According to ML-r2SCAN with HSE06's shift, non-crystalline Ta<sub>2</sub>O<sub>5</sub>-HfO<sub>2</sub>-SiO<sub>2</sub>-GeO<sub>2</sub> (28.9 mol% SiO<sub>2</sub>, 20.5 mol% Ta<sub>2</sub>O<sub>5</sub> and 10.8 mol% GeO<sub>2</sub>, balance HfO<sub>2</sub>) (remark: a learned potential made the glass; this method failed a lab check) has a predicted Tauc band gap of 5.09 eV.
At the ML-r2SCAN with HSE06's shift level, non-crystalline ZrO<sub>2</sub>-TiO<sub>2</sub>-Ta<sub>2</sub>O<sub>5</sub>-Bi<sub>2</sub>O<sub>3</sub> (40 mol% TiO<sub>2</sub>, 11.2 mol% Ta<sub>2</sub>O<sub>5</sub> and 6.5 mol% Bi<sub>2</sub>O<sub>3</sub>, balance ZrO<sub>2</sub>) (remark: a learned potential made the glass; this method failed a lab check) shows a predicted Tauc band gap of 4.15 eV.